{"formula": "YMn3In4O12 (yttrium manganese indium oxide)", "sg": "I4mm", "xc": "ML-r²SCAN+U and HSE06", "static relative permittivity": 19.8}
{"formula": "Na2SeS2", "sg": "Cmc21", "xc": "ML-HSE06", "estimated energy band gap [eV]": 1.85}
{"formula": "kesterite SnMgCu2Se4", "case": "Al_Mg", "xc": "ML-HSE06", "remark": "further charges may be stable", "charge-state transition level (+/0) referenced to the VBM [eV]": 0.99}
{"formula": "Mn3AuGa6 intermetallic", "sg": "R-3m", "case": "paired Au-on-Ga and Ga-on-Au antisites, charge: 0", "xc": "ML-r2SCAN", "ΔE for site exchange of a nearby atom pair [eV]": 0.32}
{"formula": "HfTa2C3 (hafnium tantalum carbide)", "sg": "P-3m1", "case": "V_C^{0}, μ_C at the C-rich limit", "xc": "ML-r2SCAN", "defect formation enthalpy ΔHf [eV]": 0.62}
{"formula": "ThGeTe", "sg": "Imm2", "case": "(001) facet", "xc": "ML-r²SCAN+rVV10", "electron work function [eV]": 4.67}
{"formula": "Ga0.6875Al0.3125Sb/AlSb0.5P0.5 interface, (110) orientation, at the in-plane lattice constant of GaSb", "xc": "ML-HSE06+SOC", "remark": "this method failed a lab check", "conduction band lineup (AlP0.5Sb0.5 measured from Al0.3125Ga0.6875Sb) [eV]": -0.35}
{"formula": "Sr2ZnGa3Ge4 (strontium zinc gallium germanide)", "sg": "P-4m2", "xc": "ML-r2SCAN", "estimated energy band gap [eV]": 0.00}